| Formula | Symmetry | System | Method | Remark | Result |
|---|---|---|---|---|---|
| O6ThTi2 | C2/c | - | ML-r²SCAN | - | E_f -3.60 eV/atom |
| amorphous Se0.52Sb0.22Te0.2Ge0.06 | - | - | ML-r²SCAN+D3 | a learned potential made the glass | formation energy -0.09 eV/atom |
| SnMn on amorphous ZrO2 | - | - | ML-r²SCAN | a learned potential made the glass | ideal work of separation with unrelaxed surfaces 0.43 J m⁻² |
| amorphous Si0.83Ta0.17 (density 2.833 g/cm³) | - | - | ML-r²SCAN+rVV10 | a learned potential made the glass | E-modulus 164 GPa |
| AsIRb6S5 | Cc | - | ML-r²SCAN | without LO-TO splitting | ω_max(Γ) 396 cm⁻¹ |
| InxAl1−xP (x = 0.0625)/In0.25Al0.75As0.375P0.625, strained to In0.0625Al0.9375P (001) | - | - | ML-HSE06 + spin-orbit coupling | this method failed a lab check | valence band step from the second layer to the first layer -0.48 eV |
| CuSn | P63/mmc | Cu_Sn–Sn_Cu double antisite, charge: 0 | ML-r²SCAN | - | formation energy of a close antisite pair 2.03 eV |
| GeW2 | Fddd | (011) surface plane | ML-r²SCAN | - | WF 4.47 eV |
| ScV2 | P63/mmc | (10-10) surface plane | ML-r²SCAN | - | WF 3.34 eV |
| amorphous P0.57C0.25H0.13O0.05 (density 2.374 g/cm³) | - | - | ML-r²SCAN+rVV10 | a learned potential made the glass | formation energy 0.01 eV/atom |
| InP/AlxGa1−xSb (x = 0.125), strained to GaSb (001) | - | - | ML-HSE06 + spin-orbit coupling | this method failed a lab check | conduction band step from the first layer to the second layer 0.53 eV |
| amorphous As0.37Te0.28Ga0.27S0.08 | - | - | ML-HSE | a learned potential made the glass | estimated bandgap without tail states 1.73 eV |
| NiSb3Zr2 | P-4m2 | (112) surface plane | ML-LDA | - | specific surface energy 1.29 J m⁻² |
| Ca2ZnSnO5 | Cmc21 | - | ML-HSE | - | high-frequency relative permittivity 3.64 |
| Ba2La2O7 | Imma | 300 K | ML-r²SCAN | - | lattice contribution to thermal conductivity in the isotopically pure limit 1.42 W/(m·K) |
| HfSiO4 with a HfCu overlayer | - | - | ML-r²SCAN | a learned potential made the glass; this method failed a lab check | WF_eff 3.97 eV |